Calculated results with some random noise added

{"formula": "monoclinic Ga2O3", "case": "complex formed by a carbon-on-oxygen substitution and a magnesium-on-gallium substitution (C(O)–Mg(Ga))", "xc": "approximate hybrid DFT (HSE06)", "remark": "the host may rearrange around C_O–Mg_Ga(+1)", "(+1/0) defect level below the bottom of the conduction band [eV]": 1.33}
{"formula": "quartz (SiO2)", "sg": "P3221", "case": "complex formed by a carbon-on-silicon substitution and a gallium-on-silicon substitution (C(Si)–Ga(Si))", "xc": "approximate hybrid DFT (HSE06)", "binding energy Eb for C(Si)^× + Ga(Si)^× ⇌ (C(Si)–Ga(Si))^× (isolated defects minus complex) [eV]": 1.19}
{"formula": "4H-SiC", "case": "complex formed by an aluminum-on-silicon substitution and a magnesium-on-silicon substitution (Al(Si)–Mg(Si))", "xc": "approximate hybrid DFT (HSE06)", "binding energy Eb for neutral defects (isolated defects minus complex) [eV]": 0.59}
{"formula": "rhombohedral perovskite AlLaO3", "case": "complex formed by a fluorine-on-oxygen substitution and a nitrogen-on-oxygen substitution (F(O)–N(O))", "xc": "approximate hybrid DFT (HSE06)", "remark": "the host may rearrange around F_O–N_O(+2)", "binding energy Eb for F(O)^• + N(O)^• ⇌ (F(O)–N(O))^•• (isolated defects minus complex) [eV]": 0.48}
{"formula": "monoclinic HfO2", "sg": "P21/c", "case": "complex formed by a carbon-on-oxygen substitution and a tungsten-on-hafnium substitution (C(O)–W(Hf))", "xc": "approximate hybrid DFT (HSE06)", "remark": "C_O–W_Hf(+5) has rearranged away from the named sites; C_O–W_Hf can rearrange into a lower defect", "binding energy Eb for C(O)^••• + W(Hf)^•• ⇌ (C(O)–W(Hf))^••••• (isolated defects minus complex) [eV]": -0.73}
{"formula": "ordered ferroelectric ZrHfO4", "case": "lanthanum hopping between interstitial positions, q=+3", "xc": "approximate DFT (r2SCAN)", "remark": "r2SCAN's barrier changed by -0.43 eV from the smaller supercell to the larger, so it may not be converged in the cell's size; In r2SCAN a form with the displaced host atom further from the guest, or the host further rearranged, lies up to 0.4 eV below the lowest compact form; The r2SCAN search in 96 sites also met a path whose top is at only about 2.9 eV; The lowest form's or the saddle's largest moves, in the smaller cell and then in HSE06, add up to over 0.8 Å, so HSE06's value is less sure", "Em along [0 0 1] [eV]": 3.16}
{"formula": "hexagonal La2O3", "case": "vacancy-mediated sulfur diffusion on the oxygen sublattice, q=+2", "xc": "approximate hybrid DFT (HSE06)", "migration energy barrier Em parallel to the (0 0 1) plane [eV]": 1.86}
{"formula": "ZnGaInO4", "sg": "P2/m", "case": "complex formed by a tin-on-indium substitution and an indium vacancy (Sn(In)–V(In)), chemically ordered alloy", "xc": "approximate hybrid DFT (HSE06)", "remark": "the host may rearrange around Sn_In–v_In(+1)", "(+1/−1) defect level above the top of the valence band [eV]": 0.96}
{"formula": "wurtzite GaN", "case": "complex formed by a carbon-on-gallium substitution and a cadmium-on-gallium substitution (C(Ga)–Cd(Ga))", "xc": "approximate hybrid DFT (HSE06)", "binding energy Eb for C(Ga)^• + Cd(Ga)′ ⇌ (C(Ga)–Cd(Ga))^× (isolated defects minus complex) [eV]": 0.89}
{"formula": "diamond cubic Si", "sg": "Fd-3m", "case": "Sn on Si's site next to Te on Si's site", "xc": "approximate hybrid DFT (HSE06)", "binding energy Eb for n-type limit, EF = Ec (isolated defects minus complex) [eV]": 0.1}
{"formula": "alpha-Al2O3", "case": "complex formed by a zinc-on-aluminum substitution and the copper interstitial (Zn(Al)–Cu(i))", "xc": "approximate hybrid DFT (HSE06)", "remark": "Zn_Al–Cu_i can rearrange into a lower defect", "binding energy Eb for Zn(Al)′ + Cu(i)^•• ⇌ (Zn(Al)–Cu(i))^• (isolated defects minus complex) [eV]": 1.21}
{"formula": "c-BAs", "case": "complex formed by a carbon-on-arsenic substitution and a boron vacancy (C(As)–V(B))", "xc": "approximate hybrid DFT (HSE06)", "(−1/−2) defect level below the bottom of the conduction band [eV]": 0.58}
{"formula": "cubic Y2O3", "case": "complex formed by an aluminum-on-yttrium substitution and the hydrogen interstitial (Al(Y)–H(i))", "xc": "approximate hybrid DFT (HSE06)", "binding energy Eb for Al(Y)^× + H(i)^• ⇌ (Al(Y)–H(i))^• (isolated defects minus complex) [eV]": 0.84}
{"formula": "zinc-blende GaAs", "case": "complex formed by a gallium antisite on the arsenic site and a tellurium-on-arsenic substitution (Ga(As)–Te(As))", "xc": "approximate hybrid DFT (HSE06)", "(+1/0) defect level above the top of the valence band [eV]": 0.56}
{"formula": "B1 MgO", "case": "complex formed by a boron-on-magnesium substitution and a titanium-on-magnesium substitution (B(Mg)–Ti(Mg))", "xc": "approximate hybrid DFT (HSE06)", "remark": "B_Mg–Ti_Mg can rearrange into a lower defect", "binding energy Eb for B(Mg)^• + Ti(Mg)^•• ⇌ (B(Mg)–Ti(Mg))^••• (isolated defects minus complex) [eV]": -0.27}
{"formula": "diamond-cubic Ge", "case": "complex formed by carbon at a substitutional site and the hydrogen interstitial (C(Ge)–H(i))", "xc": "approximate hybrid DFT (HSE06)", "binding energy Eb for C(Ge)^× + H(i)^× ⇌ (C(Ge)–H(i))^× (isolated defects minus complex) [eV]": 1.94}